{"formula": "Immm Nb3B4(001) on Pmmn Cu3Al(100)", "xc": "ML-r²SCAN+rVV10", "remark": "this method failed a lab check", "interfacial work of separation [J m⁻²]": 3.65}
{"formula": "tetragonal Ni2B(110)/rhombohedral Zr3O(10-11) interface", "xc": "ML-r²SCAN+rVV10", "remark": "this method failed a lab check", "interfacial work of separation [J m⁻²]": 4.55}